Estimates, from a fitted model

# ML-estimated band gap [eV]
K₆Zn₉Sn₄Se₂₀, 1.97
SnF₀.₆Cl₁.₄, 4.02
CdTi₀.₂Cr₀.₈Se₃, 0.84
CsGaO2, 4.92
BaLa₂Bi₁₀O₁₉, 2.74
La₃Tm₁.₈Ge₀.₂O₆.₉₅, 4.98
Rb2CdSi2S6, 3.39
Ge₁₂H₂O₂₅, 4.87
trigonal Ti₀.₉₁Si₀.₀₉S₂ (No. 164), 0.75
KEuSe₂, 1.49
Ba3Se3ClO8, 4.49
HoSbO₄, 4.30
RbCd4N3, 0.77
Be₂CuWSe₆, 1.40
Zr₀.₉Hf₀.₁O₂, 5.23
YbNb₀.₈₅Ta₀.₁₅O₄, 4.70